Estimated by a model fitted to DFT

Q: What does ML-predicted HSE06 give for the complex formed by Cl replacing C and Al replacing Si in 3C-SiC?
A: The E_bind (> 0 is attractive) for EF at the VBM is 1.88 eV.

Q: What does ML-HSE06 give for In on Hf's site next to La on Hf's site in monoclinic HfO2 [P21/c]?
A: The E_bind (> 0 is attractive) for neutral defects is 1.25 eV.

Q: What does surrogate HSE06 give for interstitial C next to interstitial Cl in diamond cubic Si [Fd-3m]?
A: The E_bind (> 0 is attractive) for Cᵢ′ + Clᵢ× ⇌ (Cᵢ–Clᵢ)′ is 2.23 eV.

Task: estimate the ML-HSE06 result for As on Ga's site next to Ta on Ga's site in beta-Ga2O3 [C2/m].
Answer: E_bind (> 0 is attractive) for As_Ga× + Ta_Ga× ⇌ (As_Ga–Ta_Ga)× 0.3 eV